Estimated by a model fitted to DFT

According to estimated r²SCAN+rVV10, AlInAs₂(100) [P4̄m2] [zincblende (110)] on a LiZnN(110) [F4̄3m] substrate has a W_sep of 1.14 J/m².
According to estimated r²SCAN+rVV10, Pm-3m AuZn(100) on Pbca ZnSb(001) (remark: this method failed a lab check: work of separation) has a W_sep of 1.27 J/m².
At the estimated r²SCAN+rVV10 level, YAlO₃(100) [Pnma] on a CdF₂(110) [Fm3̄m] substrate shows a W_sep of 1.71 J/m².
At the estimated r²SCAN+rVV10 level, ZnGa₂O₄(111) [Fd3̄m] on a Ba₃MgNb₂O₉(0001) [P3̄m1] substrate shows a W_sep of 3.28 J/m².
According to estimated r²SCAN+rVV10, ScAl₃N₄(010) [Cm] [wurtzite (11-20)] on a BiGaO₃(001) [Pcca] substrate has a W_sep of 1.8 J/m².
According to estimated r²SCAN+rVV10, the Nb(110)/rock salt-structured ZrN(110) interface (remark: this method has passed no lab check, and failed one on pairs that react) has a W_sep of 3.83 J/m².
According to estimated r²SCAN+rVV10, P-3m1 HfTe2(0001) on Cmcm Ta3N5(001) (remark: this method failed a lab check: work of separation) has a W_sep of 0.6 J/m².
At the estimated r²SCAN+rVV10 level, I4/mcm TlInSe2(100) on P63/mmc InSe(0001) shows a W_sep of 0.22 J/m².
At the estimated r²SCAN+rVV10 level, Fddd BaAu2P4(001) on Pnma YF3(010) shows a W_sep of 0.29 J/m².
At the estimated r²SCAN+rVV10 level, Pm-3m ZrRu(111) on R3m MoS2(0001) (remark: this method failed a lab check: work of separation) shows a W_sep of 1.81 J/m².
According to estimated r²SCAN+rVV10, Ti₃Al(101̄0) [P6₃/mmc] on an AgInSe₂(110) [I4̄2d] substrate (remark: this method failed a lab check: work of separation) has a W_sep of 2.49 J/m².
At the estimated r²SCAN+rVV10 level, TaN(101̄1) [P6̄m2] on a LaRh(010) [Cmcm] substrate shows a W_sep of 2.59 J/m².
According to estimated r²SCAN+rVV10, the Pt₃Sn(111)/ζ-Fe2N-structured V₂C(110) interface (remark: this method has passed no lab check, and failed one on pairs that react) has a W_sep of 3.96 J/m².
According to estimated r²SCAN+rVV10, Y₃TaO₇(100) [C222₁] on a CuI(110) [F4̄3m] substrate has a W_sep of 0.62 J/m².
According to estimated r²SCAN+rVV10, FeNi₃(111) [Pm3̄m] on a Pm(0001) [P6₃/mmc] substrate has a W_sep of 3.43 J/m².
According to estimated r²SCAN+rVV10, Al(100) [Fm3̄m] on a ZnGeP₂(110) [I4̄2d] substrate (remark: this method failed a lab check: work of separation) has a W_sep of 1.28 J/m².
At the estimated r²SCAN+rVV10 level, Fm-3m ThN(110) on Pnma NiSi(111) shows a W_sep of 3.16 J/m².
According to estimated r²SCAN+rVV10, TiO₂(101) [I4₁/amd] on a CaNb₂O₄(010) [Pbcm] substrate has a W_sep of 1.43 J/m².
According to estimated r²SCAN+rVV10, ZnTe(110) [F4̄3m] on a ZnCl₂(010) [Pna2₁] substrate has a W_sep of 0.5 J/m².
At the estimated r²SCAN+rVV10 level, MgPd(110) [Pm3̄m] on a LaRu₂(110) [Fd3̄m] substrate shows a W_sep of 2.61 J/m².
According to estimated r²SCAN+rVV10, Ru₅Si₃(110) [Pbam] on a LaSeF(0001) [P6₃/mmc] substrate (remark: this method failed a lab check: work of separation) has a W_sep of 0.98 J/m².
At the estimated r²SCAN+rVV10 level, Pm-3m ScAl3(110) on Im-3m V(100) shows a W_sep of 3.91 J/m².
According to estimated r²SCAN+rVV10, Fe₂B(211) [I4/mcm] on a TbMg(110) [Pm3̄m] substrate has a W_sep of 2.78 J/m².
At the estimated r²SCAN+rVV10 level, P4/mmm NbRu(111) on P63/mcm Hf5Si3(10-10) shows a W_sep of 4.68 J/m².